Neither calculated nor measured, every value below is a machine-learned model's estimate of what the named method would find. Some random noise has been added.

With ML-predicted r2SCAN, the dopant segregation energy (best interface site relative to the semiconductor interior, negative if the interface is preferred) for the Fe_i defect at the interface that Si(001) forms with amorphous Ba0.8La0.2O1.1 (remark: an idealized interface; a learned potential made the glass) is -0.2 eV.
The ML-predicted r2SCAN prediction for the energy of segregation (dopant at the optimal interface site minus dopant in the semiconductor) of the Pt2Sn3 (relaxed from COD 1522860)/Si(110) heterointerface hosting the Be_Si substitutional defect (remark: an idealized interface) is -1.7 eV.
Q: What is the ML-predicted r2SCAN dopant segregation energy (positive if the dopant prefers the semiconductor interior to every interface site) for substitutional Mg at the boundary between SiGe(110) and a film of Ru (remark: an idealized interface)? A: -1.8 eV.
Q: What is the ML-predicted r2SCAN best-site segregation energy for a single C interstitial placed at the WSi2-on-Si(001) interface (remark: an idealized interface)? A: -2.2 eV.
